Estimates, from a fitted model

# ML-estimated thermal conductivity [W/(m K)]; ML-estimated Debye temperature Θ_D [K]
Lu3Ga5O12 (Ia-3d) 7.5, 510
Hf0.2Ti0.8O2 2.9, 580
Cr2N4O13 (P21/c) 2.9, 320
MgLi2Cl4 1.9, 340
Sr2PH4Cl13 0.67, 200
LiYbZrO4 3.5, 460
CsLi2I3 0.58, 140
RbAg2I3 0.16, 95
NiIn2Se4 2.4, 180
Sr2Cr2Sn2SbAs5 1.3, 230
Gd3Tl5O12 2.7, 300
NaIn2AgTe4 0.77, 140
RbGa2AgSe4 0.68, 180
Na2ZrS3 2.0, 320
CuBr4Cl2O4 (Pnma) 1.2, 150
BrF 1.3, 140
CsZn4Ag6F15 1.0, 260
Cd0.34Pb0.66S 0.63, 200
BaTiTe3 0.53, 170
SrLaTaO5 1.6, 380
NiBr2Ge2 2.1, 200
LiTl2I3 0.28, 110
H4AuNF4 0.9, 200
K2Dy1.9Lu0.1Sn3O10 3.0, 480
Mn3Si2O6 3.1, 520
CuGe1.19Co0.81Se4 1.7, 230
Cu1.8Ni0.2O 3.7, 200
TbBa2P2 2.4, 220
Cu3NbS2.43Se1.57 2.8, 270
YIO 3.5, 220
BiSF 1.3, 200
Rb2BiH2SeCl5 0.41, 150